According to ML-r²SCAN, the Al(C) alloy at 800 K has a GB segregation free energy of -0.45 eV.